Surrogate-model predictions for materials that may not exist (not simulated directly):

[ML-r2SCAN] YTa5P3 (Pnma): longitudinal speed of sound = 5.34 km s⁻¹
[ML-r2SCAN] Au₂RhMg₃ (#123): longitudinal speed of sound = 4.07 km s⁻¹
[ML-r2SCAN] Zn₂Ni₂Ba₃P₄ (#164): longitudinal speed of sound = 4.77 km s⁻¹
[ML-r2SCAN] Au₄SrCa₃ (#124): longitudinal speed of sound = 3.08 km s⁻¹